formula  symmetry  case  functional  result
ammonium chloroplatinate ((NH4)2PtCl6)  P2_1/c, No. 14  -  ML-r2SCAN+rVV10  longitudinal sound speed 3.2 km/s
Ba5TeS4  Immm  -  ML-r2SCAN+rVV10  highest longitudinal phonon frequency at gamma 245 cm-1
Si2Se3S  Cm  -  ML-r2SCAN+rVV10 and r2SCAN  hole polaron binding 46 meV
Al1 Co5 Cu7 Ge7  P-3m1, No. 164  -  ML-DFT (r2SCAN)  resistivity times mean free path along worst axis 27 ×10⁻¹⁶ Ω m²
In8Pb2Sn  I4/mmm  -  ML-r2SCAN+rVV10  permittivity at 633 nm (ε2) 21
ordered In0.5Al0.5Te  I4/mcm, No. 140  (110)-oriented surface  ML-r2SCAN+rVV10  tensile surface stress averaged over directions 0.1 N/m
Bi6 Cu1 Ir5  Cmmm, No. 65  -  ML-DFT (r2SCAN)  mean interband ε2 from 800 to 2500 nm 44
Ag3CuS2  I41/a  -  ML-r2SCAN+rVV10  mean phonon frequency 136 cm-1
Li3AsSb4  I-42m  -  ML-r2SCAN+rVV10  bulk over shear modulus 2.8
Ce2 Ir5 Pd10 Zr3  P4/mmm, No. 123  -  ML-DFT (r2SCAN)  rms Fermi velocity 3.5 ×10⁵ m/s
S4 Si1 Sr2  I-43m, No. 217  -  ML-r2SCAN+rVV10 shifted to the HSE06 gap  onset of direct absorption at 10 per μm 5.0 eV
Dy4 Fe1 Ge5 In1 Ni2 Sc1  Pmmn, No. 59  -  ML-DFT (r2SCAN)  width of hyperbolic range 0.00 eV
Gd1 Mo3 N7 Ni3  Fm-3m, No. 225  -  ML-DFT (r2SCAN)  size of the spin polarisation at Fermi level 19 %
ordered Mg0.5Zn0.5O  R-3m, No. 166  -  ML-DFT (r2SCAN)  vibrational free energy (50 K) 63 meV/atom
Ag1 As2 Bi2 Mn5 Tl2  P2/m, No. 10  -  ML-r2SCAN+rVV10  resistivity times mean free path along best axis 23 ×10⁻¹⁶ Ω m²
Cl4 Na2 Pt1  Cmce, No. 64  -  ML-DFT (r2SCAN)  strongest infrared line 295 cm-1